Crystal & Space group & Method & E$_{coh}$ per atom [eV per atom] \\
\hline
ordered Mg$_{0.8}$Cd$_{0.2}$Se & Cmc2$_{1}$, #36 & ML-r²SCAN+rVV10 & 3.51 \\
Cu$_{2}$HfO$_{4}$ & P2$_{1}$/c, #14 & ML-r²SCAN & 5.62 \\
Ba$_{3}$MgTe$_{2}$S$_{3}$ & P6$_{3}$/mcm, #193 & ML-r²SCAN+rVV10 & 4.35 \\
LuZrSbTe & Pmma, #51 & ML-r²SCAN+rVV10 & 5.07 \\